## amorphous P14Si9Se77
ML-DFT (r2SCAN) results
remark: a learned potential made the glass
ε(0): 8.4

## amorphous Ta2O5-Bi2O3-ZrO2 (molar ratio 55.2:17.2:27.6)
ML-DFT (r2SCAN) results
remark: a learned potential made the glass
ε(0): 21.8